Output of a DFT surrogate for known or invented materials (not simulated directly)

According to ML-r2SCAN, La3Mg8InTe8Se6 (I4mm) has a hole DOS mass m_dh of 1.5 m_e.

At the ML-r2SCAN+U shifted to the HSE06 gap level, CrLaO3 (C2/c) shows a direct absorption onset at α = 1 μm⁻¹ of 4.6 eV.